crystal; symmetry; case; method; result
TiN2O6; P1; (11-2) surface; ML-RPBE; adsorption energy of H by RPBE -0.08 eV
ZnMg3Rb4As4; P-42m, #111; temperature: 300; ML-r2SCAN meta-GGA; mean lattice thermal conductivity with one isotope of each element at 300 K by the Boltzmann equation in r2SCAN 1.93 W/(m K)